Estimated by a model fitted to DFT

Rb2Te(111) (Fm-3m) on Rb2S(111) (Fm-3m) / estimated r2SCAN+rVV10 / interface separation energy: 0.23 J m-2